These calculated values have been blurred a little, so none is exact

When the Al–F complex (Al_Zn–F_i) in IGZO (P2/m, #10) (ordered alloy) is calculated with approximate HSE06 (remark: F_i can rearrange into a lower defect), the binding energy (positive if they attract) (Al_Zn(+1) + F_i(-1) → Al_Zn–F_i(0)) is 0.79 eV. When the Al–La complex (Al_Zr–La_Zr) in ordered Hf0.5Zr0.5O2 (Pc, #7) (ordered alloy) is calculated with approximate HSE06, the binding energy (positive if they attract) (Al_Zr(-1) + La_Zr(-1) → Al_Zr–La_Zr(-2)) is 0.25 eV. When the S–W complex (S_O–W_Hf) in m-hafnium oxide is calculated with approximate HSE06 (remark: S_O–W_Hf(+8) may not be converged; the host may rearrange around S_O–W_Hf(+8); S_O(+8) may not be converged; a level of S_O–W_Hf may be missing), the binding energy (positive if they attract) (Fermi level at the host's own trapped hole's level) is -2.8 eV. When As on C's site next to S on C's site in C (Fd-3m) is calculated with approximate HSE06 (remark: As_C–S_C(0) has rearranged away from the named sites; the host may rearrange around As_C–S_C(0)), the binding energy (positive if they attract) (As_C(0) + S_C(0) → As_C–S_C(0)) is 3.1 eV. We ran approximate HSE06 on the N–N complex (N_i–N_i) in 4H-silicon carbide (remark: N_i can rearrange into a lower defect) and found that its binding energy (positive if they attract) (N_i(0) + N_i(0) → N_i–N_i(0)) is 2.52 eV. When the Hf–Sc complex (Hf_Zr–Sc_Zr) in monoclinic zirconia (P21/c, #14) is calculated with approximate HSE06, the binding energy (positive if they attract) (between neutral defects) is 0.06 eV. We ran approximate HSE06 on the Ga–vacancy complex (Ga_Ge–V_Ge) in germanium and found that its binding energy (positive if they attract) (Fermi level at mid-gap) is 0.4 eV. When Zn on Ga's site next to Zn on Ga's site in zinc-blende GaP (F-43m) is calculated with approximate HSE06, the binding energy (positive if they attract) (Zn_Ga(-1) + Zn_Ga(-1) → Zn_Ga–Zn_Ga(-2)) is -0.68 eV. When the C–Ge complex (C_O–Ge_In) in c-indium oxide is calculated with approximate HSE06, the binding energy (positive if they attract) (C_O(+2) + Ge_In(+1) → C_O–Ge_In(+3)) is 0.91 eV. When In on Si's site next to Sb on Si's site in diamond cubic Si (Fd-3m) is calculated with approximate HSE06, the binding energy (positive if they attract) (Fermi level at the valence band's top) is 0.91 eV. When the In–Li complex (In_Ga–Li_Ga) in gallium nitride is calculated with approximate HSE06, the binding energy (positive if they attract) (In_Ga(0) + Li_Ga(0) → In_Ga–Li_Ga(0)) is 0.1 eV. When the Be–In complex (Be_Ga–In_Ga) in β-gallium oxide is calculated with approximate HSE06, the binding energy (positive if they attract) (between neutral defects) is -0.22 eV. When P on Si's site next to a vacancy of O in HfSiO4 (I41/amd) is calculated with approximate HSE06, the binding energy (positive if they attract) (Fermi level at mid-gap) is 0.93 eV. When the Ti–Y complex (Ti_Al–Y_Al) in corundum (alumina) is calculated with approximate HSE06, the binding energy (positive if they attract) (Ti_Al(+1) + Y_Al(+1) → Ti_Al–Y_Al(+2)) is -0.46 eV. When the Ga–H complex (Ga_As–H_i) in gallium arsenide is calculated with approximate HSE06, the binding energy (positive if they attract) (between neutral defects) is 2.02 eV.